Approximate values: calculated results with some random noise added.

The approximate r2SCAN+rVV10 with HSE06 band edges value of the n-type barrier height for the MoP(10-10)/TeO$_{2}$(110) interface (remark: this method failed a lab check: a barrier's change between two metals on one substrate) is about 2.52 eV.
Applied to HfSi on ZnO(0001) (remark: this method failed its lab check), approximate r2SCAN with HSE06 band edges gives the n-type barrier height as -1.17 eV.
The approximate r2SCAN with hybrid band edges value of the conduction band offset (barrier for electrons) for an amorphous Hf$_{0.6}$B$_{0.4}$O$_{1.8}$/GaN gate stack (remark: a learned potential made the glass; this method failed a lab check: barrier for electrons) is 2.8 eV.
We consider P-6m2 TaN(10-10) on F-43m ZnSe(110) (remark: this method failed a lab check: a barrier's change between two metals on one substrate), for which the approximate r2SCAN+rVV10 with HSE06 band edges n-type barrier height is about 2.2 eV.
Entry for the W(100)–monolayer WSe$_{2}$ interface (remark: this method failed a lab check: a barrier's change between two contacts, against spectra): approximate r2SCAN+rVV10 with HSE06 band edges n-type barrier height = about 0.71 eV.
We report the approximate r2SCAN+rVV10 with HSE06 band edges n-type barrier height for the RuAl(110)–monolayer WSSe (S side down) interface (remark: this method failed a lab check: a barrier's change between two contacts, against spectra) as 1.00 eV.
The n-type barrier height obtained with approximate r2SCAN with HSE06 band edges for the CdTe(110)/Ca$_{3}$Au interface (remark: this method failed its lab check) is about -0.45 eV.
Approximate r2SCAN with HSE06 band edges | the CdZnTe$_{2}$(001)/Gd interface (remark: this method failed a lab check: a barrier's change between two contacts on one III–V crystal; this method failed a lab check: a barrier's change between two nitrides or other such compounds on Si or Ge; 4f levels left out) | n-type barrier height | about 0.4 eV
If approximate r2SCAN+rVV10 with HSE06 band edges is used for the CuSe$_{2}$(101)/TiO$_{2}$(110) (P4$_{2}$/mnm) interface (remark: this method failed a lab check: a barrier's change between two metals on one substrate), the resulting n-type barrier height is 0.40 eV.
In approximate r2SCAN+rVV10 with HSE06 band edges, the n-type barrier height associated with the YGe(010)/hexagonal ZnS(10-10) [4H polytype] interface (remark: this method failed a lab check: a barrier's change between two metals on one substrate) is about 1.2 eV.
Within the approximate r2SCAN+rVV10 with HSE06 band edges approximation, the n-type barrier height for the VSe$_{2}$–monolayer GeS interface (remark: this method failed a lab check: a barrier's change between two contacts, against spectra) takes the value 1.9 eV.
For the 6H-SiC(000-1)/Co interface (remark: this method failed its lab check), we find the approximate r2SCAN with HSE06 band edges n-type barrier height to be 1.4 eV.
